Machine-learned estimates follow: all values approximate what the named method would give, and none is a calculation or measurement. Some random noise has been added.

In this work, the total neutral-cluster binding energy for a dopant-vacancy complex of composition BiGa3V in diamond-cubic germanium (Fd-3m, no. 227) at the ML-estimated HSE06 hybrid DFT level is 3.4 eV.
ML-estimated HSE06 hybrid DFT total binding energy (fully separated minus clustered, neutral charge states throughout) for the dopant-decorated vacancy Sb3BeV in diamond cubic elemental silicon (No. 227): 6.6 eV.
Turning to CaSi on Si(110) with a single iron interstitial at the interface (remark: an idealized interface), the ML-estimated r2SCAN meta-GGA segregation energy (dopant energy at the best interface site minus that inside the semiconductor) amounts to about -1.4 eV.
For the complex binding energy (neutral defects, energy released on pairing) for the (Te$_{O}$ + Co$_{Hf}$) complex in hafnium orthosilicate (I4$_{1}$/amd), the ML-estimated HSE06 hybrid DFT value is 3.6 eV.
Here the work of separation for a film of In(101) on zircon-type ScPO4(100) with sulfur at an areal density of 13.2 nm^-2 at the interface (remark: this method failed a lab check: a work of adhesion's change between two substrates) is given by ML-estimated r2SCAN+rVV10 as 0.4 J m-2.
In the ML-estimated HSE06 hybrid DFT description of a complex of sodium on the titanium site and the nitrogen interstitial (Na_Ti–Nᵢ) in tetragonal strontium titanate (I4/mcm, no. 140), the binding energy of the complex (isolated defects minus complex) for neutral defects is 1.7 eV.
